tetragonal Pa2CeCaO8 (I-4m2) by ML-DFT (r2SCAN) → clamped-ion dielectric permittivity ε(∞) 5.67
monoclinic Zn4Mg3As2O12 (P2/m) by ML-DFT (r2SCAN) → clamped-ion dielectric permittivity ε(∞) 3.60
Cd17Br32 (R-3m) by ML-hybrid DFT (HSE06) → clamped-ion dielectric permittivity ε(∞) 3.95
Cu2S (P43212) by ML-DFT (r2SCAN) → clamped-ion dielectric permittivity ε(∞) 11.8
ScZnPO (R-3m) by ML-DFT (r2SCAN) → ε∞ (r2SCAN) 8.7
Ca3In2Si3O12 (Ia-3d) by ML-hybrid DFT (HSE06) → clamped-ion dielectric permittivity ε(∞) 3.10
Ca2HfO4 (Pbam) by ML-hybrid DFT (HSE06) → clamped-ion dielectric permittivity ε(∞) 3.56
tetragonal PaTmO4 (I41/amd) by ML-DFT (r2SCAN) → clamped-ion dielectric permittivity ε(∞) 5.10